| formula | space group | theory | E$_{f}$ [eV atom⁻¹] |
|---|---|---|---|
| ZnNiMnO(AsO$_{4}$)$_{2}$ | #2 | ML-r²SCAN+U | -1.6 |
| Y$_{2}$NiSnTe$_{6}$ | #62 | ML-r²SCAN+rVV10 | -0.9 |